Estimates, from a fitted model

For each compound: ML-estimated refractive index; ML-estimated Debye temperature [kelvin]; ML-estimated nanoindentation hardness [gigapascals]
LuZn3P3, 3.6 350 5.5
Cs2FeBr4, 1.7 127 0.64
GdNb0.01Ta0.99O4, 2.1 414 5.8
ReNbH4O4, 2.1 348 4.00
Li2EuInS2O10, 1.7 396 4.52
BaH12Cl2O6, 1.5 296 0.69
CCsF3O, 1.4 167 0.96
Sm2TmB4Cl3O9, 1.8 390 5.2
LiPb2F5, 1.8 223 1.25
Sb2Ga4O9, 2.0 390 6.2
KBiGe3O8, 1.8 318 4.67
Li2La2CoS5O20, 1.6 411 4.06
Mn0.92Cu0.08WO4, 2.2 377 5.8
Rb2Zr(BO3)2, 1.7 382 6.1
CsCl0.86Br0.14, 1.6 164 0.222
Ca0.35Sr0.33Ba0.288Pd0.032F2, 1.4 361 2.62
Zr2SnS5 (P2/m), 3.0 255 2.28
Mg0.8Ni0.2F2, 1.4 608 4.46
AlV3O9, 2.0 447 6.6
SrCoP3O2N5, 1.9 541 11.0
MgBiS2Cl, 2.6 233 1.41
SnGe2N2, 3.2 348 5.6
Rb4Mg3F10, 1.4 405 1.84
Zn0.852Cd0.15Te0.97Sb0.028, 2.8 212 1.30
LiFeSiO4, 1.9 639 8.2
BiH2SeNO7, 1.9 240 1.28
Pb0.33Mn0.0325Cd0.5085Sr0.129F2, 1.6 267 1.63
La3Rh5O12 (Ia-3d), 2.6 405 11.4
Na2PdO3, 2.4 442 5.2
SrAsPH2O5 (C2/c), 1.7 328 3.11
Al0.77Ga1.23O3, 1.9 682 17.4
F2, 1.4 157 0.52